Estimated by a model fitted to DFT

surrogate r²SCAN+rVV10 predicts that Fe(110) on RuO2(101) (remark: this method has passed no lab check, and failed one on pairs that react) has a reversible work per unit area to separate the interface into two free surfaces of 3.77 J m-2.

surrogate r²SCAN+rVV10 predicts that a film of orthorhombic Ag3AsS4(010) on trigonal CaMg2As2(10-11) has a work per unit area to separate the interface into two free surfaces of 0.62 J m-2.

surrogate r²SCAN+rVV10 gives Fm-3m Ca(110) on Fm-3m Ir(110) a work per unit area to separate the interface into two free surfaces of 3.74 J m-2.

surrogate r²SCAN+rVV10 predicts that Pbcn V2C(010) on R-3 ZnTiO3(0001) (remark: this method failed a lab check: work of separation) has a work per unit area to separate the interface into two free surfaces of 2.32 J m-2.